ML-r2SCAN+rVV10 predicts that Fm-3m CdO(100) on Fm-3m BaO(100) (remark: this method failed a lab check) has a W_sep of 0.76 J/m^2.
ML-r2SCAN+U predicts that hafnium tantalum vanadium oxide (Hf2TaV3O14) [R-3, no. 148] has a conduction-band effective mass of 1.44 mₑ.
ML-r2SCAN and r2SCAN+rVV10 gives Hf2Se3Te [P-3m1] a high-frequency dielectric constant of 10.7.
ML-r2SCAN+rVV10 with HSE06 band edges gives copper gallium diselenide (101) [I-42d] with a Ga2AsP(001) [P-4m2] [zincblende (100)] overlayer an Ev(film) - Ev(substrate) of 0.35 eV.
ML-r²SCAN predicts that Y76Br15O9 glass (ρ = 2.176 g/cm³) (remark: a learned potential made the glass) has a dielectric constant κ (static) of 15.9.
ML-r²SCAN gives the Hf-Zr-Ti-Mo compound HfZrTiMo3 [P-6m2, no. 187] a modulus of elasticity in shear of 45.5 GPa.
ML-r2SCAN+rVV10 predicts that a C2H10F10N2Np2(010) slab [C2/c, no. 15] has an IP of 5.71 eV.
ML-r²SCAN predicts that La2O3/Ta2O5-doped TeO2 glass (15.5 mol% La2O3 and 3.6 mol% Ta2O5) (remark: a learned potential made the glass) has a dielectric constant κ (static) of 18.7.
ML-HSE06+SOC gives the GaAsP (P content 62.5%)–In0.375Ga0.625As0.25P0.75 heterointerface, coherently strained to (001)-oriented Ge (remark: this method failed a lab check) an Ec(second layer) - Ec(first layer) of -0.08 eV.
ML-r²SCAN gives the Ce-Be compound CeBe13 [Fm-3c, no. 226] a plasma frequency of 3.26 eV.
ML-r²SCAN gives vanadium copper silicide (VCuSi2) [I4/mmm, no. 139] a formation energy from the elements of -0.24 eV/atom.
ML-r2SCAN with HSE06 band edges gives a La antisite on the Al site (La(Al)) in lanthanum aluminium oxide (LaAlO3) [R-3c, no. 167] (under the most favorable growth conditions for the defect) (remark: further charges may be stable) a ΔHf (EF = E_VBM + Eg/2) of 5.50 eV.